| crystal | theory | remark | result |
|---|---|---|---|
| amorphous Si74Ta22Ti4 oxide | ML-HSE06 hybrid DFT | a learned potential made the glass | estimated band gap including tail states 5.28 eV |
| amorphous As34Te34Se24Si8 | ML-HSE06 hybrid DFT | a learned potential made the glass | estimated bandgap energy with band tails omitted 1.74 eV |
| amorphous S67As18Se10Ge5 | ML-r²SCAN+D3 | a learned potential made the glass | estimated bandgap energy with band tails omitted 2.12 eV |
| amorphous Se58Sb27Si15 | ML-r²SCAN+D3 | a learned potential made the glass | estimated bandgap energy with band tails omitted 1.75 eV |
| amorphous Se67S22Ga9Ge2 | ML-HSE06 hybrid DFT | a learned potential made the glass | estimated bandgap energy with band tails omitted 2.08 eV |
| amorphous Te48Se40Ge12 | ML-r²SCAN+D3 | a learned potential made the glass | estimated bandgap energy with band tails omitted 1.14 eV |
| amorphous Ge38As11Se51 | ML-HSE06 hybrid DFT | a learned potential made the glass | estimated bandgap energy with band tails omitted 1.90 eV |
| amorphous Sb40Mg29Sr26Ta5 oxynitride with 33% N | ML-r2SCAN meta-GGA | a learned potential made the glass | estimated band gap including tail states 2.38 eV |